Learned estimates of DFT results for possibly hypothetical materials:

We ran ML-r2SCAN+rVV10 on a-(Ta2O5)0.266(TeO2)0.342(WO3)0.304(TiO2)0.089 (remark: a learned potential made the glass) and found that its volumetric mass density is 6.31 g cm⁻³.
We ran ML-r2SCAN on a-Nb7Si13N80 (at.%) (remark: a learned potential made the glass) and found that its volumetric mass density is 3.16 g cm⁻³.
We ran ML-r2SCAN+rVV10 on a-Zr5As14Se81 (at.%) (remark: a learned potential made the glass) and found that its volumetric mass density is 4.36 g cm⁻³.
We ran ML-r2SCAN+rVV10 on a-(Sc2O3)0.62(Al2O3)0.38 (remark: a learned potential made the glass) and found that its volumetric mass density is 3.59 g cm⁻³.